Compound, Space group, System, Functional, Remark, Result
a-Mg2Nb2O7 deposited on ML WS2, -, -, ML-r²SCAN with hybrid band edges, a learned potential made the glass; this method failed a lab check, conduction-band offset (insulator minus the semiconductor) 1.12 eV
orthorhombic Ga2Ca5As6, Pbam, selenium at the arsenic position (Se_As), ML-r²SCAN with HSE06 band edges, further charges may be stable, E(0/-) - E_VBM 0.51 eV
amorphous Hf0.6Sc0.4O1.8 on monolayer WSe2, -, -, ML-r²SCAN with hybrid band edges, a learned potential made the glass; this method failed a lab check, conduction-band offset (insulator minus the semiconductor) 1.75 eV
triclinic Al6InAg24GdF48, P1, -, ML-r²SCANh, -, ε(0) 8.8
rhombohedral ZnAl7, R-3m, -, ML-DFT (r2SCAN), -, E_form 0.04 eV atom⁻¹
monoclinic PbRhBi2RbSe, Cc, -, ML-DFT (r2SCAN), -, r2SCAN high-frequency relative permittivity 17.2
(011) monoclinic calcium arsenate surface, P21/c, -, ML-DFT (r2SCAN), -, ionization energy 6.34 eV
Pd4O, P-421c, "Pd and O on each other's sites, charge: 0", ML-DFT (r2SCAN), -, antisite pair formation energy (nearby sites) 2.13 eV
"interface of PbTiO3 with K0.5Ag0.5Nb0.75Sb0.25O3, (001) orientation, at the in-plane lattice constant of K0.5Ag0.5Nb0.75Sb0.25O3", -, -, an ML model of a dielectric-dependent hybrid+SOC, this method failed a lab check, valence-band offset (first layer minus the second layer) 0.98 eV
monoclinic AgCs2F8, Pm, -, ML-DFT (r2SCAN), -, r2SCAN high-frequency relative permittivity 2.81
triclinic KBaF6, P-1, -, ML-r²SCAN and HSE06, -, ε(0) 11.0
CsRbMg2P2O8, F-43m, -, ML-DFT (r2SCAN), -, valence-band hole effective mass 5.1 m_0
orthorhombic ThSF2, Pmmn, -, ML-DFT (r2SCAN), -, predicted band gap 3.08 eV
monoclinic SnAg3Br2F6, C2/m, -, ML-DFT (r2SCAN), -, modulus of rigidity 9.2 GPa
orthorhombic VAlO3, Cmcm, -, ML-r²SCAN+U and HSE06, -, ε(0) 10.0
"interface of GaAs with In0.3125Ga0.6875As0.25P0.75, (001) orientation, at the in-plane lattice constant of GaAs", -, -, ML-HSE06+SOC, this method failed a lab check, conduction-band offset (second layer minus the first layer) 0.13 eV
MnSr2Te3, P-3m1, at 300 K, ML-r²SCAN+rVV10, -, isotope-pure lattice thermal conductivity (LTC) 1.92 W/m·K
scheelite-structured SrMoO4(001) with a W(110) overlayer, -, -, ML-r²SCAN+rVV10 with HSE06 band edges, -, electron Schottky barrier 0.84 eV
orthorhombic HfZnMgO4, Imma, -, ML-DFT (r2SCAN), -, predicted band gap 3.90 eV
TaTe4(100) contact on Pb2OClF(010), -, -, ML-r²SCAN+rVV10 with HSE06 band edges, this method failed a lab check, electron Schottky barrier 1.07 eV
"interface of InxGa1−xAs (x = 0.75) with In0.1875Al0.375Ga0.4375As, (110) orientation, at the in-plane lattice constant of GaSb", -, -, ML-HSE06+SOC, this method failed a lab check, valence-band offset (first layer minus the second layer) 0.00 eV
trigonal UCaRbBr6, P-31c, -, ML-r²SCAN+U+rVV10, -, valence-band hole effective mass 44 m_0
"InGaO3(10-12)/AgGaS2(110), lattice match 2", -, -, ML-r²SCAN+rVV10, this method failed a lab check, work of separation W_sep 1.10 J/m^2
Cu5Ge2, P-42c, -, ML-DFT (r2SCAN), -, E_form 0.06 eV atom⁻¹
"amorphous germanium-arsenic-selenium (9 at.% Ge, 27 at.% As and 64 at.% Se)", -, -, ML-r²SCAN+rVV10, a learned potential made the glass, mass density (ρ) 4.30 g cm⁻³
amorphous Al25.2La12.6Mg2.8O59.4, -, -, ML-r²SCAN+rVV10, a learned potential made the glass, mass density (ρ) 4.35 g cm⁻³
CuScS2, P3m1, interstitial Cd, "an ML model of the study of a defect (r²SCAN+rVV10, against HSE06's band edges)", further charges may be stable, ΔE_f of the defect at midgap under optimal growth conditions for its formation 2.84 eV
"amorphous arsenic-antimony-selenium-sulfur (4 at.% As, 23 at.% Sb, 13 at.% Se and 60 at.% S)", -, -, ML-r²SCAN+rVV10, a learned potential made the glass, mass density (ρ) 3.67 g cm⁻³
Zr2CuP, P21/m, -, ML-DFT (r2SCAN), -, plasma energy 3.61 eV
TiRu(100)/MgSe(100), -, -, ML-r²SCAN+rVV10, this method failed a lab check, work of separation W_sep 1.97 J/m^2
RbScGe2O6, C2/c, -, ML-DFT (r2SCAN), -, modulus of rigidity 53 GPa
orthorhombic PtNi2, Fmm2, -, ML-DFT (PBEsol), -, E_form -0.05 eV atom⁻¹